Estimated by a model fitted to DFT

Crystal	Case	Functional	Migration barrier [eV]
polar orthorhombic HfO2	Pd_{i} diffusion, q = +2	ML-predicted r2SCAN	2.28